Properties predicted by machine learning (not calculations).

crystal & symmetry & method & result \\
\hline
SrRa3Si2O8 & P-3m1 & ML-r2SCAN shifted to the HSE06 gap & predicted absorption onset relative to the band gap 0.403 eV \\
Sn18H20N2 & P21/c & ML-r2SCAN & band gap E_g neglecting spin-orbit coupling (r2SCAN) 0.62 eV \\
calcium cadmium fluoride (Ca2CdF6) & I4/mmm & ML-r2SCAN+U & valence-band hole effective mass within the ab plane 2.23 m_0 \\
BaCu2Zn2 & C2/c & ML-r2SCAN & largest principal plasma frequency 3.90 eV \\
Mn2Sr2CP2 & C2/m & ML-r2SCAN & bulk-to-shear modulus ratio 1.53 \\
Mn6Zn5Sb6Pd3 & Cmcm & ML-r2SCAN & R(450 nm) 51.3 % \\
silver tantalum sulfide (Ag3TaS4) & P-43m & ML-r2SCAN+rVV10 & predicted lowest direct bandgap including spin-orbit interaction 2.45 eV \\
SnLaSbO6 & P312 & ML-r2SCAN & hole density-of-states effective mass 11.9 m_0 \\